Formula; Space group; Theory; Polaron-renormalized electron effective mass [mₑ]
MgWO4; Pbcn; ML-r2SCAN; 10.8
Mg3N2; Ia-3; ML-r2SCAN; 0.263
Yb2Sr3P4; C2/c; ML-r2SCAN; 3.14
Sr2NCl; R-3m; ML-r²SCAN+rVV10 and r²SCAN; 0.83
double perovskite NbDySr2O6; -; ML-r2SCAN; 1.60
Tb2O2S; I4/mmm; ML-r2SCAN; 1.50
Er(SeO3)Cl; P21/c; ML-r2SCAN; 5.6
Na2GeWO6; P-31c; ML-r2SCAN; 2.82